Predictions of a model fitted to DFT for known or invented materials (not calculations).

Calculations on Br$_4$Ge$_4$H$_8$Si (#114) with ML-r²SCAN+rVV10 yield an electron effective mass of 0.67 m_e. Calculations on AsCl$_6$In$_2$K (#148) with ML-r²SCAN+rVV10 yield an electron effective mass of 1.22 m_e. With ML-r²SCAN+rVV10, we obtain for As$_2$CaCdSr (#1) an electron effective mass of 0.204 m_e. With ML-r²SCAN+rVV10, we obtain for Br$_{12}$Se$_2$Th (#12) an electron effective mass of 2.01 m_e. Calculations on Cs$_6$OPo$_2$ (#2) with ML-r²SCAN+rVV10 yield an electron effective mass of 0.31 m_e. Calculations on Rb3Y3ZrSe8 (R-3m) with ML-r²SCAN+rVV10 yield an electron effective mass of 0.69 m_e. Calculations on BaCl$_6$Mn$_2$ (#12) with ML-r²SCAN+U+rVV10 yield an electron effective mass of 2.06 m_e. Calculations on PtSe$_5$Tb$_2$ (#62) with ML-r2SCAN yield an electron effective mass of 0.53 m_e. Calculations on Br$_4$Cl$_2$Cs$_2$W (#12) with ML-r²SCAN+U+rVV10 yield an electron effective mass of 6.8 m_e. With ML-r2SCAN, we obtain for B$_{14}$Ba$_4$Cd$_4$O$_{31}$Pb$_2$ (#1) an electron effective mass of 1.36 m_e. Calculations on O$_{19}$Sc$_6$Sr$_4$ (#197) with ML-r2SCAN yield an electron effective mass of 2.75 m_e. Calculations on Pd$_3$PtSn$_4$Ta$_2$V$_2$ (#20) with ML-r2SCAN yield an electron effective mass of 0.93 m_e.